- Y3MgGa6Au6 (001) (P4/nmm, no. 129): ML-r²SCAN workfunction 3.93 eV
- Mn2Si4O11 (P-1): ML-r2SCAN+U hole effective mass 15.8 m_0